Rough figures, taken from calculations and perturbed at random

[approximate HSE06] monoclinic ZrO2, Al on Zr's site next to Cl on O's site: fixed-charge binding energy for Al_Zr(-1) + Cl_O(+1) → Al_Zr–Cl_O(0) = 1.75 eV